# Approximate values from a learned model for real and hypothetical materials (not calculations)

hafnium triselenide (P21/m), (10-1)-oriented surface | ML-r2SCAN | predicted gap at face 0.43 eV
Zn0.0625Cd0.9375Te/Cd0.875Mg0.125Te heterojunction, strained to ZnTe (001) | ML-HSE06 + SOC | predicted second layer's gap 1.33 eV